## Y₂₀.₆Si₁₄.₈La₃.₅O₅₂N₉.₂ glass
ML-r2SCAN+rVV10 results
remark: a learned potential made the glass
mass density ρm: 4.49 g cm⁻³